We used a machine-learned model to estimate what the named method would give for every value below; these are not calculations or measurements. Some random noise has been added.

The ML-estimated DFT-r2SCAN work of adhesion (energy per area to part the interface into relaxed surfaces, leaving the impurity where the energy is lower) for LiGaO2(100) (β-NaFeO2 type) covered first with Cl at 3.2 atoms per nm² and then with Zn(0001) (remark: not checked against measurements) is 1.08 J m⁻².
Method: ML-estimated DFT-HSE06; property: binding energy E_b (neutral defects, energy cost of separating the pair); structure: a vacancy of Si next to interstitial Cr in zinc-blende SiGe (F-43m, an ordered alloy); value: 2.7 eV.
At the ML-estimated DFT-r2SCAN level, the segregation energy for the N_i defect at the Ge(111) face beneath a layer of Bi (remark: an idealized interface) is about -0.3 eV.
If you need the binding energy (positive if they attract) (between neutral defects) for a bromine–ruthenium defect pair (Br$_\text{Ge}$–Ru$_\text{Si}$) in zinc-blende SiGe (ordered alloy phase), ML-estimated DFT-HSE06 gives 1.98 eV.
For the segregation energy (minimum dopant energy over interface sites minus its energy within the semiconductor) of Cd on SiGe(110) with the Mo_i defect at the interface (remark: an idealized interface), ML-estimated DFT-r2SCAN yields -0.82 eV.
The table lists the ML-estimated DFT-r2SCAN segregation energy (energy change on moving the dopant from inside the semiconductor to its most stable interface site) for one C atom in an interstitial position placed at the Zr5Ge3-on-SiGe(001) interface (remark: an idealized interface) as about -2.1 eV.
The short answer is that the ML-estimated DFT-r2SCAN segregation energy (negative when the best interface site is more stable than a site inside the semiconductor) for an interface between ErS and SiGe(110) containing substitutional Be on the Si site (remark: an idealized interface) is -0.8 eV.
Modelling Ag on In's site next to interstitial Ru in CuAu-I ordered InGaAs2 (P-4m2, an ordered alloy) with ML-estimated DFT-HSE06, one finds that the binding energy E_b (positive means attraction) for neutral pair from neutral constituents is about 1.22 eV.
For reference, the ML-estimated DFT-r2SCAN work of separation for the Ag(111)/Mo-terminated Mo2B(001) (CuAl2 type) boundary decorated with 1/3 ML of N (remark: not checked against measurements) is 1.63 J m⁻².
Note that the ML-estimated DFT-r2SCAN film-substrate work of separation (including relaxation, with the impurity remaining on the surface where it is more stable) for the K(110)/Ti-terminated Ti2AlN(0001) (211 MAX type) interface after the addition of 13.1 atoms of Mn per square nanometre (remark: not checked against measurements) is 1.2 J m⁻².
In this work, the solute segregation energy (energy with the dopant at its preferred interface site less that with it in the semiconductor) for interstitial Ni sitting between the Nb3Rh film and the SiGe(110) surface (remark: an idealized interface) at the ML-estimated DFT-r2SCAN level is -2.74 eV.
Evaluating the bulk-to-interface transfer energy (dopant energy at the best interface site minus that in the semiconductor) for C at an interstitial site sitting between the La film and the Si(111) surface (remark: an idealized interface) with ML-estimated DFT-r2SCAN gives -2.8 eV.
At the ML-estimated DFT-HSE06 level, the pair binding energy for neutral defects (energy released on pairing) for Ag on Ge's site next to B on Ge's site in zinc-blende SiGe (F-43m, an ordered alloy) is 0.3 eV.
For reference, the ML-estimated DFT-r2SCAN relaxed work of adhesion for the interface between Au(111) and BaWO4(001) (scheelite type) containing Cl impurities at 1.2e15 cm⁻² (remark: not checked against measurements) is 0.10 J m⁻².
